Properties predicted by machine learning for possibly hypothetical materials.

Task: estimate the ML-r2SCAN+rVV10 result for amorphous Au30Ge25La23Ca22 oxide (remark: a learned potential made the glass).
Answer: formation energy relative to the pure elements -2.38 eV atom⁻¹

Q: What does ML-r2SCAN+rVV10 give for amorphous Co42Si41Ta17 oxide (remark: a learned potential made the glass)?
A: The formation energy relative to the pure elements is -2.61 eV atom⁻¹.

Task: estimate the ML-r2SCAN+rVV10 result for amorphous tin germanium indium oxide (Ge/(Sn+Ge+In) = 0.39, In/(Sn+Ge+In) = 0.09) (remark: a learned potential made the glass).
Answer: formation energy relative to the pure elements -1.70 eV atom⁻¹

Q: What does ML-r2SCAN+rVV10 give for SiN<sub>0.099</sub> glass (mass density 2.263 g cm⁻³) (remark: a learned potential made the glass)?
A: The formation energy relative to the pure elements is 0.13 eV atom⁻¹.

Q: What does ML-r2SCAN+rVV10 give for amorphous Si71Li15Ca11Zn3 oxide (remark: a learned potential made the glass)?
A: The formation energy relative to the pure elements is -2.94 eV atom⁻¹.

Task: estimate the ML-r²SCAN result for glassy yttrium-zirconium (55 at.% Y and 45 at.% Zr) (remark: a learned potential made the glass).
Answer: formation energy relative to the pure elements 0.17 eV atom⁻¹

Q: What does ML-r2SCAN+rVV10 give for aluminum-arsenic-tellurium glass (42 at.% Al, 23 at.% As and 35 at.% Te) (remark: a learned potential made the glass)?
A: The formation energy relative to the pure elements is -0.32 eV atom⁻¹.

Task: estimate the ML-r2SCAN+rVV10 result for Si<sub>0.595</sub>C<sub>0.051</sub>N<sub>0.354</sub>:H glass (21 at.% H, mass density 2.020 g cm⁻³) (remark: a learned potential made the glass).
Answer: formation energy relative to the pure elements -0.38 eV atom⁻¹